Within ML-r²SCAN+rVV10 with HSE06 band edges, Fm-3m TaC(100) on Fm-3m PbSe(100) (remark: this method failed a lab check) is found to have an n-type Schottky barrier height of -0.5 eV.

Ta3N5(110) with a PtTe2(0001) overlayer was studied in ML-r²SCAN+rVV10 with HSE06 band edges (remark: this method failed a lab check), where its n-type Schottky barrier height equals 0.7 eV.

Within ML-r²SCAN+rVV10 with HSE06 band edges, Ba4Sb2O(001) with a TiSi2(010) [Cmcm] overlayer (remark: this method failed a lab check) is found to have an n-type Schottky barrier height of 0.2 eV.

Si2CN4(100) with a Cr3C(001) overlayer was studied in ML-r²SCAN+rVV10 with HSE06 band edges (remark: this method failed a lab check), where its n-type Schottky barrier height equals 2.9 eV.

SrO(100) with a LaMg(100) overlayer, lattice match 2 was studied in ML-r²SCAN+rVV10 with HSE06 band edges (remark: this method failed a lab check), where its n-type Schottky barrier height equals 0.5 eV.

Within ML-r²SCAN+rVV10 with HSE06 band edges, Si(110) with a VB2(10-12) overlayer (remark: this method failed a lab check) is found to have an n-type Schottky barrier height of 0.6 eV.

FeAs2(010) with a RhTe(10-11) overlayer was studied in ML-r²SCAN+rVV10 with HSE06 band edges (remark: this method failed a lab check), where its n-type Schottky barrier height equals 0.4 eV.

HfSe3(001) with a Ti3SiC2(10-12) overlayer was studied in ML-r²SCAN+rVV10 with HSE06 band edges (remark: this method failed a lab check), where its n-type Schottky barrier height equals 0.1 eV.